Machine-learning estimates, not calculations

At the ML-estimated HSE06 level, a Zn–vacancy defect pair (Zn<sub>Si</sub>–V<sub>Si</sub>) in 4H-SiC (remark: shallow levels aren't counted) shows a (0/-1) level relative to the valence band maximum of 0.96 eV.